Approximate values from a learned model

Formula & Case & Functional & Ionization energy [eV] \\
\hline
double perovskite Cs₂NaBiCl₆ & (111) surface, from the bulk band edges & ML-r²SCAN+rVV10 & 5.78 \\